Neural-network predictions for possibly hypothetical materials

With ML-r2SCAN, we obtain for ZnRu2Si2 [I4/mmm] a reflectance dip wavelength of 585 nm. Calculations on RuTc<sub>2</sub>O<sub>6</sub> (ruthenium technetium oxide) [P2<sub>1</sub>/c, No. 14] with ML-r2SCAN yield a reflectance dip wavelength of 485 nm.